monoclinic Cd2InGa (P21/m) was studied in ML-r²SCAN, where its dielectric loss factor ε″ at 633 nm wavelength equals 27.3.
Within ML-r²SCAN, tetragonal LuPd4V8 (I4/mmm) is found to have a single-crystal elastic constant C66 of 52.2 GPa.
Within ML-r²SCAN, tetragonal Zr2MoCu5B2 (P4/mbm) is found to have a 700–1350 nm absorption cross section per volume of a sphere in water in the small-particle limit of 4.71 μm²/μm³.
orthorhombic IrSiGeSb (Pmc21) was studied in ML-PBEsol, where its atomic volume equals 19.0 Å³ per atom.